# A fitted model's guesses for real and hypothetical materials (not simulated directly)

At the ML-r2SCAN level, CuGa in No. 62 shows a bulk modulus K of 109 GPa. At the ML-r2SCAN level, Y2Co3Ru in R-3m shows a bulk modulus K of 123 GPa. According to ML-PBEsol, AuLaS2 in No. 58 has a bulk modulus K of 56 GPa. According to ML-r2SCAN, GaHf2NZr in No. 160 has a bulk modulus K of 157 GPa.